These calculated values have been blurred a little, so none is exact

## m-HfO2, Zr_Hf-H_i pair
approximate HSE06 results
defect-pair binding energy for Zr_Hf(0) + H_i(-1) → Zr_Hf–H_i(-1): 0.13 eV